Surrogate-model predictions

1. V3Co2Au3 (#123): ML-r²SCAN FM stabilisation energy against the most favourable competing order -37 meV per magnetic atom